Surrogate-model predictions

| Compound | Theory | Remark | Work of separation W_sep [J/m²] |
|---|---|---|---|
| interface between Be(0001) and YB-terminated aluminium diboride-type YB2(11−21) | ML-estimated r²SCAN+rVV10 | this method has passed no lab check, and failed one on pairs that react | 2.9 |